6H-perovskite ZnBa3Os2O9 was studied in ML-r2SCAN, where its ΔH_f equals -2.15 eV per atom.